Machine-learning estimates, not calculations

At the ML-estimated r2SCAN+rVV10 level, the bcc tungsten(110)/lithium antimonide (111) interface (remark: this method failed a lab check: work of separation) shows a work of separation of 1.66 J/m². At the ML-estimated r2SCAN+rVV10 level, the HoTl(111)/rhombohedral lanthanum aluminate (0001) interface (remark: this method failed a lab check: work of separation) shows a work of separation of 1.62 J/m².